ML-r2SCAN gives monoclinic ordered CdSiSb$_{1.5}$P$_{0.5}$ (No. 5) a m* (hole polaron) of 0.144 m_0.
ML-r2SCAN predicts that tetragonal Pt$_9$Al$_2$Ta (No. 123) has a ρλ along the worst axis of 28.8 ×10⁻¹⁶ Ω m².
ML-r2SCAN gives trigonal Ir$_3$CsO$_6$ (No. 162) a density of 7.60 g/cc.
ML-r2SCAN gives tetragonal Mo$_3$Ni$_{27}$Ga$_6$V$_8$ (No. 123) a position of the reflectivity dip of 555 nm.
ML-r2SCAN gives orthorhombic LaSrB$_3$O$_7$ (No. 35) a max. longitudinal piezo coefficient e of 0.66 C/m².
ML-HSE06 gives NdTaO4 (C2/c) an electronic zero-frequency reflectivity R(0) of 0.114.
ML-r2SCAN predicts that tetragonal Ga$_2$Cu$_2$IrNiZr$_2$ (No. 115) has a density of 9.7 g/cc.
ML-r2SCAN+U shifted to the HSE06 gap gives Cu2Pd3Ti(PO4)6 (P1) a long-wavelength limit of the optical refractive index n$_∞$ of 2.08.
ML-r2SCAN predicts that monoclinic SbP$_3$S$_6$ (No. 11) has a r2SCAN E$_g$ w/o SOC of 1.31 eV.
ML-r2SCAN predicts that trigonal MnZn$_3$S$_4$ (No. 156) has a cohesive energy of the solid of 3.47 eV/atom.
ML-r2SCAN gives CaPd12Sn3 (P4/mmm) an interband imaginary permittivity ε″ at 1.25 eV of 43.3.
ML-r2SCAN+rVV10 predicts that cubic K$_2$TeI$_4$ (No. 225) has a predicted volumetric deformation potential of the energy gap of 0.78 eV.